Machine-learned estimates follow: all values approximate what the named method would give, and none is a calculation or measurement. Some random noise has been added.

[surrogate DFT-HSE06] The E_bind for neutral defects (positive if bound) for a zirconium–iron defect pair (Zr_i–Fe_Ge) in α-Ge is 2.6 eV.
Method: surrogate DFT-r2SCAN; property: bulk-to-interface transfer energy (dopant energy at the best interface site minus that in the semiconductor); structure: gallium occupying one Si site in the interfacial region of Y/SiGe(001) (remark: an idealized interface); value: -0.6 eV.
With exchange and correlation described by surrogate DFT-HSE06, the complex binding energy (energy cost of separating the pair) for neutral pair from neutral constituents for the Sn_{Ge}–N_{i} center in α-germanium is 0.6 eV.
For the binding energy of the complex (neutral defects, positive means attraction) of a Cl–Hf defect pair (Cl_Ge–Hf_Ge) in diamond-cubic germanium, surrogate DFT-HSE06 yields about 2.55 eV.
If surrogate DFT-r2SCAN is used for an extra tantalum atom between lattice sites at the Ga/SiGe(110) interface (remark: an idealized interface), the resulting segregation energy (best interface site versus semiconductor bulk, negative values favour pile-up) is -3.0 eV.
Q: What is the surrogate DFT-HSE06 trapping energy (energy released when the neutral cluster binds one more neutral interstitial) for an interstitial vanadium atom bound to a vacancy with two Be on neighbouring lattice sites in diamond-cubic germanium (Fd-3m)? A: 2.7 eV.
Our surrogate DFT-r2SCAN estimate of the energy of segregation (dopant at the optimal interface site minus dopant in the semiconductor) for the RhGe/Ge(001) heterointerface hosting the chromium interstitial (remark: an idealized interface) is -2.6 eV.
Here the interstitial-to-cluster binding energy for the complex formed when a single silver interstitial joins a monovacancy with four Zn substituted in its first shell in α-germanium (remark: all defects neutral) is given by surrogate DFT-HSE06 as 3.2 eV.
Going by surrogate DFT-HSE06, the complex binding energy (positive means attraction) for neutral defects for the Ta(La)-Na(i) associate in rhombohedral lanthanum aluminate (R-3c) should be 2.9 eV.
Surrogate r²SCAN+rVV10 relaxed work of separation (cost per unit area of detaching the film, with the impurity on the more favourable face) for S-terminated Ti2SC(0001) (211 MAX structure) covered first with fluorine at 12.3 atoms per nm² and then with Sb(0001) (remark: this method has passed no lab check, and failed one on pairs that react): 0.55 J/m2.
The value we adopt for the surrogate DFT-r2SCAN segregation energy (final minus initial energy as the dopant leaves the semiconductor interior for the best interface site) of the Sn_Si substitutional defect at the buried interface of Ta2AlC (MAX phase)-covered Si(111) (remark: an idealized interface) is about -0.23 eV.
For the binding energy (positive if they attract) (between neutral defects) of the complex formed by Mg on a lattice site and Sr on a lattice site in silicon, surrogate DFT-HSE06 yields 2.5 eV.
Within surrogate DFT-r2SCAN, the segregation energy per dopant atom for zinc occupying one Ge site at the interface of Ge(001) with an overlayer of RhGe (remark: an idealized interface) comes to about -1.10 eV.
Turning to the P_Al–Be_Al center in θ-alumina (C2/m), the surrogate DFT-HSE06 binding energy (positive if they attract) (between neutral defects) amounts to 5.7 eV.
Note on the Zr$_\text{Ge}$–Ag$_\text{Ge}$ pair in zinc-blende Si$_{0.5}$Ge$_{0.5}$ (F-43m, ordered alloy structure): E$_b$ (neutral defects, energy released on pairing) with surrogate DFT-HSE06 is 0.88 eV.
For a pair made of a F substitutional on O and Fe in an interstitial position (F<sub>O</sub>–Fe<sub>i</sub>) in IGZO (P2/m, an ordered alloy), surrogate DFT-HSE06 gives the binding energy (positive if they attract) (between neutral defects) as -0.7 eV.
We report the surrogate DFT-HSE06 binding energy for neutral pair from neutral constituents (isolated defects minus complex) for a nearest-neighbor H$_{Ge}$–Au$_{i}$ pair in α-germanium as 2.8 eV.
